Surrogate-model predictions for known or invented materials (not simulated directly):

With ML-r2SCAN+rVV10, we obtain for an In(101)/Si-ended W₅Si₃(110) (W5Si3 structure) stack (remark: this method failed a lab check) a work of interfacial separation per unit area of 1.5 J m-2.
Calculations on a NiAl(110)/SiO₂(101) (α-cristobalite structure) stack with ML-r2SCAN+rVV10 (remark: this method failed a lab check) yield a work of interfacial separation per unit area of 0.2 J m-2.
Calculations on an Al₃Sc(111)/KMgF₃(110) (cubic perovskite structure) stack with ML-r2SCAN+rVV10 (remark: this method failed a lab check) yield a work of interfacial separation per unit area of 0.6 J m-2.
Calculations on a Cr(110)/Na₂O(110) (antifluorite structure) stack with ML-r2SCAN+rVV10 (remark: this method failed a lab check) yield a work of interfacial separation per unit area of 1.7 J m-2.
Calculations on a Pb(111)/Mo-ended MoB₂(0001) (rhombohedral MoB₂ structure) stack with ML-r2SCAN+rVV10 (remark: this method failed a lab check) yield a work of interfacial separation per unit area of 2.7 J m-2.
With ML-r2SCAN+rVV10, we obtain for a Sn(100)/TiN(001) (rock salt structure) stack (remark: this method failed a lab check) a work of interfacial separation per unit area of 1.1 J m-2.
Calculations on a Re(0001)/HfO₂(001) (tetragonal zirconia structure) stack with ML-r2SCAN+rVV10 (remark: this method failed a lab check) yield a work of interfacial separation per unit area of 1.6 J m-2.
With ML-r2SCAN+rVV10, we obtain for a Pt₃Sn(111)/V-ended VB₂(0001) (aluminium diboride structure) stack (remark: this method failed a lab check) a work of interfacial separation per unit area of 4.9 J m-2.